Approximate values from a learned model for real and hypothetical materials (not simulated directly):

Compound; Method; Energy per unit interface area [J m⁻²]
CoAl/BeTe (110) Schottky junction; ML-r2SCAN; 1.43
TiC/H-terminated diamond (111) Schottky junction; ML-r2SCAN; 0.79
Rh2P/Ge (001) Schottky junction; ML-r2SCAN; 0.81
PdCu3/GaP (001) Schottky junction; ML-r2SCAN; 0.76
HfGe2/ZnO (000-1) Schottky junction; ML-r2SCAN; -3.02
TaRh3 on AlP(001); ML-r2SCAN; 0.58
Mo3S4/Si (001) Schottky junction, with La segregated at the interface; ML-r2SCAN; 0.39
VPt on 3C-SiC(001); ML-r2SCAN; 1.59
IrSi/diamond (110) Schottky junction; ML-r2SCAN; 4.02
Eu/ZnTe (001) Schottky junction; ML-r2SCAN; -4.10
CuS2/ZnO (10-10) Schottky junction; ML-r2SCAN; 0.81
SrSi/GaN (000-1) Schottky junction; ML-r2SCAN; 0.86
WSi2/BP (110) Schottky junction; ML-r2SCAN; 2.38
Er3Si5/6H-SiC (000-1) Schottky junction; ML-r2SCAN; 1.38
IrSn2/β-Ga2O3 (100) Schottky junction; ML-r2SCAN; 1.31
ScAg/Ga2AsP (001) Schottky junction; ML-r2SCAN; -1.02
α-FeSi2/In2AsP (110) Schottky junction; ML-r2SCAN; 1.75
Ti3Au/BeTe (110) Schottky junction; ML-r2SCAN; 0.62
TaV2/6H-SiC (0001) Schottky junction; ML-r2SCAN; 0.72
CuTe/c-BN (110) Schottky junction; ML-r2SCAN; 3.42
YGa/AlAs (110) Schottky junction; ML-r2SCAN; -0.50
TaPt2/AlGaSb2 (110) Schottky junction; ML-r2SCAN; 0.42
TaNi2Ga on ZnSe(001); ML-r2SCAN; 0.90
HfMo2/Si (111) Schottky junction; ML-r2SCAN; 0.09